| compound | method | remark | electron barrier [eV] |
|---|---|---|---|
| P-3m1 TiSe2(0001) on P21/m V2O5(001) | ML-r2SCAN+rVV10 with HSE06 band edges | this method failed a lab check | 0.35 |
| Fm3̄m TiC(100) on a P6₃22 CaTa₄O₁₁(112̄0) substrate | ML-r2SCAN+rVV10 with HSE06 band edges | this method failed a lab check | 1.80 |
| P4₂/mnm MoO₂(100) on a P2₁3 FeSi(100) substrate | ML-r2SCAN+rVV10 with HSE06 band edges | this method failed a lab check | 0.85 |
| P-31m Ta2N(0001) on P63/m Si3N4(0001) | ML-r2SCAN+rVV10 with HSE06 band edges | this method failed a lab check | 3.77 |
| Cmcm V2B3(010) on P21/c HfO2(111) | ML-r2SCAN+rVV10 with HSE06 band edges | this method failed a lab check | 1.52 |
| Fm-3m Ca(100) on Ia-3d Y3Al5O12(100) | ML-r2SCAN+rVV10 with HSE06 band edges | this method failed a lab check | 0.91 |
| I4/mcm CuAl₂(110) on a C2/c Y₂SiO₅(101̄) substrate | ML-r2SCAN+rVV10 with HSE06 band edges | this method failed a lab check | 1.68 |
| Im-3m Nb(100) on F-43m InSb(110) | ML-r2SCAN+rVV10 with HSE06 band edges | this method failed a lab check | -0.09 |
| P6/mmm FeSn(0001) on P42/ncm AuBr(001) | ML-r2SCAN+rVV10 with HSE06 band edges | this method failed a lab check | 1.53 |
| P63/mmc AlTi4N3(0001) on R-3m LaCuO2(11-20), fit 3 | ML-r2SCAN+rVV10 with HSE06 band edges | this method failed a lab check | 0.94 |
| Fm3̄m Co₂FeGa(110) on a R3̄m CuGaO₂(011̄2) substrate | ML-r2SCAN+rVV10 with HSE06 band edges | this method failed a lab check | 0.98 |
| P3̄m1 PtTe₂(0001) on a Fm3̄m PbSe(100) substrate | ML-r2SCAN+rVV10 with HSE06 band edges | this method failed a lab check | 0.08 |
| P6₃/mmc Ho(101̄0) on a R3̄m Sb₂Te₃(0001) substrate | ML-r2SCAN+rVV10 with HSE06 band edges | this method failed a lab check; 4f levels left out | -0.06 |
| Pnma Ni₂Si(001) on a P2₁2₁2₁ BaGeO₃(001) substrate | ML-r2SCAN+rVV10 with HSE06 band edges | this method failed a lab check | 0.75 |
| P3̄m1 Ta₂C(101̄0) on a P3₁21 Te(101̄0) substrate | ML-r2SCAN+rVV10 with HSE06 band edges | this method failed a lab check | 0.35 |
| I4/mmm NbGa₃(101) on a Fm3̄m Li₂O(111) substrate | ML-r2SCAN+rVV10 with HSE06 band edges | this method failed a lab check | 3.45 |
| R3̄m PtCoO₂(0001) on a Fm3̄m SrO(100) substrate | ML-r2SCAN+rVV10 with HSE06 band edges | this method failed a lab check | 1.53 |
| Cmcm YSi(001) on a Pnma CaZrO₃(010) substrate | ML-r2SCAN+rVV10 with HSE06 band edges | this method failed a lab check | 1.35 |
| I4/mmm VNi3(112) on P4/nmm LaSF(001) | ML-r2SCAN+rVV10 with HSE06 band edges | this method failed a lab check | -0.16 |
| C2/m Ni₃Sn₄(100) on a R3̄c Al₂O₃(011̄2) substrate | ML-r2SCAN+rVV10 with HSE06 band edges | this method failed a lab check | 3.92 |
| Fm3̄m Ag(110) on a R3̄c Ga₂O₃(011̄2) substrate | ML-r2SCAN+rVV10 with HSE06 band edges | this method failed a lab check | 1.03 |
| Fm3̄m YH₂(110) on a Fd3̄m ZnGa₂O₄(100) substrate | ML-r2SCAN+rVV10 with HSE06 band edges | this method failed a lab check | 0.35 |
| Pm3̄m RuAl(110) on a P3₁21 GaAsO₄(011̄2) substrate | ML-r2SCAN+rVV10 with HSE06 band edges | this method failed a lab check | 0.92 |
| Fm3̄m Pb(110) on a C2/m Y₂Si₂O₇(010) substrate | ML-r2SCAN+rVV10 with HSE06 band edges | this method failed a lab check | 2.73 |
| Pm-3m YMg(111) on P3121 AlAsO4(01-12) | ML-r2SCAN+rVV10 with HSE06 band edges | this method failed a lab check | 0.72 |
| Fd3̄m NdPt₂(100) on a Pnma SrHfO₃(010) substrate | ML-r2SCAN+rVV10 with HSE06 band edges | this method failed a lab check; 4f levels left out | 1.71 |
| Pnma TiSi(210) on a P2₁/c HfO₂(101̄) substrate, fit 2 | ML-r2SCAN+rVV10 with HSE06 band edges | this method failed a lab check | 1.78 |
| Pnma Ni₂Si(100) on a Pca2₁ ZrO₂(210) substrate | ML-r2SCAN+rVV10 with HSE06 band edges | this method failed a lab check | 1.74 |
| P4/mmm NbRu(101) on R-3m MgB9N(0001) | ML-r2SCAN+rVV10 with HSE06 band edges | this method failed a lab check | 0.98 |
| Fm3̄m Al(110) on a P4₁2₁2 TeO₂(101) substrate | ML-r2SCAN+rVV10 with HSE06 band edges | this method failed a lab check | 1.14 |
| P63/mmc AuSn(0001) on Ima2 Ca2Al2O5(010) | ML-r2SCAN+rVV10 with HSE06 band edges | this method failed a lab check | 2.15 |
| P6₄22 TaSi₂(101̄1) on a R3c BaB₂O₄(112̄0) substrate | ML-r2SCAN+rVV10 with HSE06 band edges | this method failed a lab check | 2.11 |